- NaLi2SbS4 [I-42m]: ML-hybrid DFT (HSE06) predicted smallest direct gap including spin–orbit coupling (SOC) 3.4 eV
- SbCaO3Cl [P4/mmm]: ML-hybrid DFT (HSE06) predicted smallest direct gap including spin–orbit coupling (SOC) 3.6 eV
- Ruddlesden–Popper Pb2Cs3Br7: ML-hybrid DFT (HSE06) predicted smallest direct gap including spin–orbit coupling (SOC) 1.6 eV
- AgY5Te8 [I-4]: ML-hybrid DFT (HSE06) predicted smallest direct gap including spin–orbit coupling (SOC) 1.4 eV
- TaRb7Sb4 [Pmn2_1]: ML-r2SCAN+rVV10 predicted smallest direct gap including spin–orbit coupling (SOC) 1.2 eV
- Pb3Fr2I8 [C2/m]: ML-r2SCAN+rVV10 predicted smallest direct gap including spin–orbit coupling (SOC) 2.3 eV
- Cd3Mg4Sr3BaTe11 [Cmm2]: ML-hybrid DFT (HSE06) predicted smallest direct gap including spin–orbit coupling (SOC) 2.1 eV
- W2AcLiO8 [P2/m]: ML-hybrid DFT (HSE06) predicted smallest direct gap including spin–orbit coupling (SOC) 5.0 eV
- Li3Mn2At5 [C2/m]: ML-hybrid DFT (HSE06) predicted smallest direct gap including spin–orbit coupling (SOC) 2.5 eV
- Nd6Si4S17 [P-1]: ML-hybrid DFT (HSE06) (remark: 4f levels left out) predicted smallest direct gap including spin–orbit coupling (SOC) 3.2 eV
- SrBiO3 [R3]: ML-DFT (r2SCAN) predicted smallest direct gap including spin–orbit coupling (SOC) 2.2 eV
- SrRa3Se4 [Cmmm]: ML-hybrid DFT (HSE06) predicted smallest direct gap including spin–orbit coupling (SOC) 2.7 eV
- Fr3Ge2Cl7 [I4/mmm]: ML-r2SCAN+rVV10 predicted smallest direct gap including spin–orbit coupling (SOC) 1.3 eV
- Cs2Ce2MgSe6 [C2/m]: ML-hybrid DFT (HSE06) predicted smallest direct gap including spin–orbit coupling (SOC) 1.9 eV
- LuPO4 [P2/c]: ML-GW (G0W0@r2SCAN) predicted smallest direct gap including spin–orbit coupling (SOC) 8.8 eV
- CsNbF6 [R-3]: ML-DFT (r2SCAN) predicted smallest direct gap including spin–orbit coupling (SOC) 6.2 eV